Machine-learning estimates, not calculations

## Ta(100) on top of CaAg(111)
ML-estimated r2SCAN+rVV10 results
work of separation (WoS): 2.13 J m-2

## R-3c Ni3C(10-14) on P63/mmc Nb4AlC3(0001)
ML-estimated r2SCAN+rVV10 results
work of separation (WoS): 4.69 J m-2

## PtTe₂(0001) on top of Ni₃Si(111)
ML-estimated r2SCAN+rVV10 results
work of separation (WoS): 1.62 J m-2

## ZnSiO₃(110) on top of SnS₂(0001)
ML-estimated r2SCAN+rVV10 results
work of separation (WoS): 0.28 J m-2